Surrogate-model predictions

formula  symmetry  case  functional  remark  charge-state transition level (+2/+4) referenced to the VBM [eV]
InGaZnO4  P2/m  Hf on Ga's site next to P on Zn's site, an ordered alloy  ML-DFT-HSE06  shallow levels aren't counted  2.02